Ag₃Mg₇Co exhibits an ML-estimated Debye temperature of 270 K.
Product: Cu₀.₀₅Hf₀.₀₆Zr₀.₉₄Te₃
ML-estimated Debye temperature θ_D: 190 K